Surrogate-model predictions

CdF2(111)/K2SO4(100) was studied in surrogate r²SCAN+rVV10, where its ideal work of separation equals 0.4 J/m².
NbAu2(11-20)/Al(100) was studied in surrogate r²SCAN+rVV10, where its ideal work of separation equals 3.1 J/m².
Mo2N(001)/GaSb(100) was studied in surrogate r²SCAN+rVV10 (remark: this method failed a lab check: work of separation), where its ideal work of separation equals 2.2 J/m².
Within surrogate r²SCAN+rVV10, CdTe(110)/CoF2(100) is found to have an ideal work of separation of 0.5 J/m².
C2/m TaTe2(20-1) on Fm-3m DyH2(111) was studied in surrogate r²SCAN+rVV10, where its ideal work of separation equals 1.3 J/m².
Within surrogate r²SCAN+rVV10, ZrAl3(001)/CaZn2As2(10-11) (remark: this method failed a lab check: work of separation) is found to have an ideal work of separation of 1.3 J/m².
Within surrogate r²SCAN+rVV10, CoB(110)/ZnAs(010) (remark: this method failed a lab check: work of separation) is found to have an ideal work of separation of 2.3 J/m².
Within surrogate r²SCAN+rVV10, R-3m MgCN2(01-12) on F-43m BeS(110) is found to have an ideal work of separation of 0.4 J/m².
Sc3InN(110)/ZrW2(110) was studied in surrogate r²SCAN+rVV10, where its ideal work of separation equals 3 J/m².
Within surrogate r²SCAN+rVV10, Tb(10-11)/Ca4P2O(001) (remark: this method failed a lab check: work of separation) is found to have an ideal work of separation of 1.3 J/m².
Within surrogate r²SCAN+rVV10, SrHg(100)/NaLuS2(10-14) (remark: this method failed a lab check: work of separation) is found to have an ideal work of separation of 1 J/m².
tetragonal MoO2(100)/As2S3(010) was studied in surrogate r²SCAN+rVV10 (remark: this method failed a lab check: work of separation), where its ideal work of separation equals 0.3 J/m².
V8N(100)/LaGa2(10-12) was studied in surrogate r²SCAN+rVV10, where its ideal work of separation equals 3.3 J/m².
I41/amd WB(112) on Pa-3 ZnSe2(100) was studied in surrogate r²SCAN+rVV10 (remark: this method failed a lab check: work of separation), where its ideal work of separation equals 2.1 J/m².
ThRh3(111)/YPt3(111) was studied in surrogate r²SCAN+rVV10, where its ideal work of separation equals 4.1 J/m².
WSi2(001)/NiSi2(110) was studied in surrogate r²SCAN+rVV10, where its ideal work of separation equals 2.4 J/m².
Within surrogate r²SCAN+rVV10, Ho(10-10)/Mo2B(101) is found to have an ideal work of separation of 3.9 J/m².
Within surrogate r²SCAN+rVV10, Fm-3m Rh2P(100) on Fd-3m ZnGa2O4(100) (remark: this method failed a lab check: work of separation) is found to have an ideal work of separation of 2.4 J/m².
HoHg(111)/Ru(10-10) was studied in surrogate r²SCAN+rVV10, where its ideal work of separation equals 3.9 J/m².
Within surrogate r²SCAN+rVV10, K3OI(100)/Ba3GeO(010) is found to have an ideal work of separation of 0.9 J/m².
the interface between Pt3Sn(111) and TiN(110) (rock salt type) was studied in surrogate r²SCAN+rVV10 (remark: this method has passed no lab check, and failed one on pairs that react), where its ideal work of separation equals 3.2 J/m².
Within surrogate r²SCAN+rVV10, Pnma NiSi(001) on Pmn21 WTe2(001) is found to have an ideal work of separation of 0.7 J/m².
Within surrogate r²SCAN+rVV10, Bi3Se4(0001)/CdP2(100) (remark: this method failed a lab check: work of separation) is found to have an ideal work of separation of 0.4 J/m².
Within surrogate r²SCAN+rVV10, In(110)/K(110) is found to have an ideal work of separation of 0.8 J/m².
Within surrogate r²SCAN+rVV10, Ag2BaS2(10-11)/KLaO2(10-14) is found to have an ideal work of separation of 0.5 J/m².
Within surrogate r²SCAN+rVV10, LaS(100)/TaB(010) is found to have an ideal work of separation of 2.3 J/m².
Cs(110)/Ta2O5(100) was studied in surrogate r²SCAN+rVV10 (remark: this method failed a lab check: work of separation), where its ideal work of separation equals 1 J/m².
YGe3(010)/BaH2(100) was studied in surrogate r²SCAN+rVV10 (remark: this method failed a lab check: work of separation), where its ideal work of separation equals 1.4 J/m².
I4/mmm WSi2(101) on P-3m1 Ta2C(01-11) was studied in surrogate r²SCAN+rVV10, where its ideal work of separation equals 3.7 J/m².
Within surrogate r²SCAN+rVV10, Nb2B3(010)/CaF2(111) (remark: this method failed a lab check: work of separation) is found to have an ideal work of separation of 0.9 J/m².
Within surrogate r²SCAN+rVV10, ThIr5(10-10)/CuPN2(100) (remark: this method failed a lab check: work of separation) is found to have an ideal work of separation of 3.6 J/m².
Within surrogate r²SCAN+rVV10, tetragonal YSi2(001)/Sn(100) is found to have an ideal work of separation of 1.1 J/m².